Surrogate-model predictions

compound, functional, remark, work of separation per unit area [J/m^2]
cubic copper(I) iodide (111)A covered by fcc platinum(111), surrogate r2SCAN+rVV10, this method failed a lab check: work of separation, 1.31
Pa-3 RuS2(100) on F-43m GaP(100), surrogate r2SCAN+rVV10, -, 1.51